Estimates, from a fitted model

Columns: ML-estimated ΔH_f [eV/atom]; ML-estimated bulk modulus B [GPa]; ML-estimated melting temperature [K]; ML-estimated thermal conductivity [W/mK]
GdSBr: -2.30 36 1500 1.36
La2Ni: -0.22 38 910 2.99
Rb2PdI4: -1.10 10 710 0.80
K2ZnSnSe4: -0.98 21 1100 0.91
MgH4(FO)2: -1.97 34 600 3.54
RbNbN0.24O2.76: -2.54 69 1300 1.54
KCa3IBr6: -2.21 17 900 0.71
tripotassium phosphate: -2.52 39 1300 1.57
Mn3SnO7: -1.92 170 1700 4.43
Ti3Mo4: -0.12 190 2000 30.9
hexagonal AgYF4 (P-6): -3.31 90 1200 1.53
Ba3Zr2O7: -3.56 130 2400 2.33
K2NaErCl6: -2.42 20 970 1.12
scandium iodide: -1.40 14 1000 1.24
LiAs0.4P0.6O3: -2.32 60 1000 3.09
BaZnSiSeO7: -2.24 69 1300 1.67